Surrogate-model predictions

At the ML-r2SCAN+rVV10 level, Zr(0001) on La2SiO5(100) (X1 oxyorthosilicate structure) (remark: this method failed a lab check: a work of adhesion's change between two substrates) shows an interfacial cleavage energy of 1.61 J m-2.
According to ML-r2SCAN+rVV10, monoclinic Nb<sub>2</sub>Se(100) grown on cubic AlP(110) (remark: this method failed a lab check: work of separation) has a work of separation (WoS) of 1.12 J m-2.
According to ML-r2SCAN+rVV10, rhombohedral LaAlO<sub>3</sub>(10-14) grown on B1 HoN(100) has a work of separation (WoS) of 1.11 J m-2.
At the ML-r2SCAN+rVV10 level, tetragonal TiAl<sub>3</sub>(001) grown on antifluorite Be<sub>2</sub>C(111) (remark: this method failed a lab check: work of separation) shows a work of separation (WoS) of 2.02 J m-2.